Within ML-r2SCAN meta-GGA, Mg13N6O12Ti5 [C2/m, No. 12] is found to have a plasma frequency of 2.07 eV. PbCl2-type cadmium(II) fluoride was studied in ML-r2SCAN meta-GGA, where its electronic permittivity by r2SCAN equals 2.71. amorphous Sr0.6Ta0.4O1.6 on GaN was studied in ML-r2SCAN with hybrid band edges (remark: a learned potential made the glass; this method failed a lab check), where its electron barrier equals 1.82 eV. The (110) facet of sodium molybdenum selenide Na4MoSe5 [I4, No. 79] was studied in ML-r2SCAN meta-GGA, where its ionization energy equals 4.75 eV. Within ML-r2SCAN+rVV10 with HSE06 band edges, an As dopant on a S site in barium disulfide [C2/c, No. 15] (defect formation energy minimized over growth conditions) (remark: further charges may be stable) is found to have a formation energy with Fermi level in mid gap of 2.41 eV. Within ML-HSE06 hybrid DFT, the potassium silver platinum fluoride KAgPtF6 [Pnma, No. 62] is found to have an estimated band gap of 3.81 eV. V(W) migration in W-Ir-Tl compound WIr4Tl [I4/mmm, No. 139] (path: the easiest) was studied in ML-r2SCAN on a learned potential's paths, where its migration barrier equals 3.14 eV. the In0.125Al0.6875Ga0.1875N/In0.375Ga0.625N heterojunction on a (0001) GaN substrate was studied in ML-HSE06 + spin-orbit coupling (remark: this method failed a lab check), where its electron barrier from the first layer into the second equals -1.32 eV. Within ML-r2SCAN+rVV10, the Cu(110)/1L-InSe contact is found to have a unrelaxed work of separation of 0.86 J/m². Within an ML model of a learned potential, amorphous Si-Ti-O-N (cation ratio Si:Ti = 96:4, N/(N+O) = 0.06) is found to have a density of 2.25 g/cm³. Within ML-r2SCAN+U, AlGaMg2O24P6Ti2 [R3, No. 146] is found to have a bulk modulus of 135 GPa. Within ML-r2SCAN+rVV10, amorphous Te0.39B0.32Si0.29Ox (remark: a learned potential made the glass) is found to have a Young's modulus of 46.6 GPa. Within ML-r2SCAN+rVV10, the magnesium cadmium tin arsenide MgCdSn2As4 [I-4, No. 82] (remark: without LO-TO splitting) is found to have a highest zone-center phonon of 292 cm⁻¹. La–As–Sb glass (86 at.% La, 7 at.% As and 7 at.% Sb) was studied in ML-r2SCAN with HSE06's shift (remark: a learned potential made the glass; this method failed a lab check), where its estimated Tauc gap equals 2.23 eV. The (011) surface of GaZrTaO6 [Pna21] was studied in ML-r2SCAN meta-GGA, where its surface energy equals 1.37 J/m². Y(0001) on Ti-ended Ti2AlN(0001) (211 MAX structure) was studied in ML-r2SCAN+rVV10 (remark: this method failed a lab check), where its work of separation equals 3.23 J/m². The (101) facet of Ca-Ni compound CaNi5 [Pnma, No. 62] was studied in ML-r2SCAN meta-GGA, where its work function equals 3.40 eV. Within ML-r2SCAN and r2SCAN+rVV10, Ca2O2Sb2Te3 [C2/m, No. 12] is found to have a static dielectric constant of 94. Within ML-DD-RSH-CAM, antisite Sr on the Ge sublattice in Al3Ge2O14SbSr3 [P321, No. 150] (remark: further charges may be stable) is found to have a transition level above valence band (+1/0) of 2.37 eV. the rubidium potassium magnesium fluoride RbK2MgF5 [Cc, No. 9] was studied in ML-r2SCAN meta-GGA, where its electron effective mass equals 0.56 electron masses. (Al,Nd)O_x-inserted amorphous SiO2/HfO2 (inserted cations: 75% Al, 25% Nd) was studied in ML-r2SCAN meta-GGA (remark: a learned potential made the glass; this method failed a lab check; the HfO2 is largely crystalline), where its threshold shift equals -0.125 V. the In0.8125Ga0.1875As/In0.8125Al0.1875As heterojunction on a (110) InAs0.6875P0.3125 substrate was studied in ML-HSE06 + spin-orbit coupling (remark: this method failed a lab check), where its electron barrier from the first layer into the second equals 0.24 eV. the Nb-Cu compound NbCu3 [Pm-3m, No. 221] was studied in ML-r2SCAN meta-GGA, where its bulk modulus equals 171 GPa. Within ML-r2SCAN+rVV10, Cl3IPt [C2/m, No. 12] is found to have an estimated band gap of 0.95 eV. Within ML-r2SCAN with HSE06 band edges, a Sr dopant on a Na site in B5NaO9Pb [P21/c, No. 14] (remark: further charges may be stable) is found to have a transition level above valence band (+1/0) of 4.75 eV. amorphous Ge38Te43Se19 was studied in ML-r2SCAN+rVV10 (remark: a learned potential made the glass), where its density equals 5.12 g/cm³. Rh(001) in contact with SnO(001) was studied in ML-r2SCAN+rVV10 with HSE06 band edges, where its electron barrier equals 0.06 eV. the barium radium fluoride BaRa2F6 [I4mm, No. 107] (temperature: 300) was studied in ML-r2SCAN meta-GGA, where its mean lattice thermal conductivity with one isotope of each element at 300 K by the Boltzmann equation in r2SCAN equals 2.89 W/(m K). Within ML-r2SCAN meta-GGA, the strontium aluminum zinc selenide Sr2Al2ZnSe6 [Cm, No. 8] is found to have an electronic permittivity by r2SCAN of 5.17. Within an ML model of a dielectric-dependent hybrid + spin-orbit coupling, the KTaO3/KSbO3 heterojunction on a (001) PbHfO3 substrate (remark: this method failed a lab check) is found to have a hole barrier from the first layer into the second of 0.13 eV. AlZr4Mn5 [R3m] was studied in ML-r2SCAN meta-GGA, where its shear modulus equals 61 GPa. the magnesium niobium oxide MgNb2O4 [Pm, No. 6] was studied in ML-HSE06 hybrid DFT, where its electronic permittivity equals 7.66.